A fitted model's guesses for possibly hypothetical materials (not calculations).

[ML-hybrid DFT (HSE06)] InAl7N8 (space group No. 8), Sn-for-In substitution (Sn_In) (remark: further charges may be stable): (+/0) donor level above the valence band = 4.2 eV
[ML-hybrid DFT (HSE06)] InGaO3 (space group R-3), Br on O's site (remark: further charges may be stable): (+/0) donor level above the valence band = 3.4 eV
[ML-r2SCAN with HSE06 band edges] Mg2PN3 (space group No. 36), Ir-for-Mg substitution (Ir_Mg) (remark: further charges may be stable): (+/0) donor level above the valence band = 1.5 eV
[ML-hybrid DFT (HSE06)] AcLa3Al2Ga2O12 (space group No. 123), Al monovacancy (V_Al) (remark: further charges may be stable): (+/0) donor level above the valence band = 0.9 eV